A fitted model's guesses for possibly hypothetical materials.

ML-r²SCAN predicts that CoAl on AlN(0001) has an interface energy E<sub>int</sub> of 2.2 J m-2.